Ga₂CoC (R3̄m) by ML-r2SCAN => smallest intraband plasma frequency 1.8 eV
Ni₅Rh₄Zn (C2/m) by ML-r2SCAN => smallest intraband plasma frequency 3.8 eV
Na2EuZn3F12 (R-3m) by ML-r2SCAN => smallest intraband plasma frequency 0.2 eV
TiV₄Cr₅ (P4/mmm) by ML-r2SCAN => smallest intraband plasma frequency 3.9 eV
ordered Hf₀.₅Ti₀.₅Sb₀.₅As₀.₅ (P6₃mc) by ML-r2SCAN => smallest intraband plasma frequency 2.0 eV
Ba₆IrAl (R3̄) by ML-r2SCAN => smallest intraband plasma frequency 1.4 eV
BaY2ScAu2In3 (Amm2) by ML-r2SCAN => smallest intraband plasma frequency 2.0 eV
Ba₁₈Er₈In₃I₂₅ (R3̄) by ML-r2SCAN+rVV10 => smallest intraband plasma frequency 0.7 eV